Machine-learning estimates.

fcc Au(111) with a cubic ZrC(100) overlayer; ML-r2SCAN+rVV10 (remark: this method failed a lab check); work of interfacial separation 1.99 J/m²